ML estimates.

crystal; space group; case; method; remark; result
DyLa(BO3)2; P1; -; ML-r2SCAN+U; 4f moments left out; magnetic moment per atom 0.000 μB/atom
Cs2In8As; I4/mmm; -; ML-DFT-r2SCAN; -; −ε′/ε″ (633 nm) 0.15
NiTh2S4; P21; -; ML-r2SCAN+SOC; -; spin-splitting energy ΔE (CB) 2.2 meV
Ca4RuPt3; P4/mmm; -; ML-DFT-r2SCAN; -; solar absorptance of an opaque sample 30.4 %
Ta9Ti8Cr3C2N6; P4/mmm; -; ML-DFT-r2SCAN; -; solar absorptance of an opaque sample 42.8 %
RbIr4O6Cl; P6/mmm; at 300 K; ML-r2SCAN+rVV10; -; lattice thermal conductivity along the c axis 0.86 W/(m·K)
Rh5Au4Ga; P4/mmm; -; ML-DFT-r2SCAN; -; ε2 at 2 eV excluding the intraband (Drude) term 18.4
sodium yttrium borohydride (NaY(BH4)4); P-42m; -; ML-r2SCAN+SOC; -; SOC-corrected r2SCAN band gap 6.45 eV
TlTaF6; Ia-3; -; ML-r2SCAN and HSE06; -; ionic dielectric constant ε_ion 7.5
Mn3MoB8; P6/mmm; -; ML-DFT-r2SCAN; -; ρ_calc 5.96 g/cm3
LaPt2GeSi; P4/nmm; -; ML-DFT-r2SCAN; -; E_coh per atom 5.91 eV atom⁻¹
PbY2ZrO6; C2; -; ML-r2SCAN+U shifted to the HSE06 gap; -; 589 nm refractive index 2.17